Neural-network predictions for known or invented materials (not calculations):

When PtCo2Nb2 in P4/mbm, #127 is calculated with ML-DFT-r2SCAN, the cohesive energy with SOC is 5.8 eV per atom.
When Th5Ni6Sn2Te2Au2 in I4/mmm, #139 is calculated with ML-DFT-r2SCAN, the cohesive energy with SOC is 5.0 eV per atom.
When VAlSc3Zr12 in P4/mmm, #123 is calculated with ML-DFT-r2SCAN, the cohesive energy with SOC is 5.2 eV per atom.
We ran ML-DFT-r2SCAN on SnAu4Ag5 in P-1, #2 and found that its cohesive energy with SOC is 3.2 eV per atom.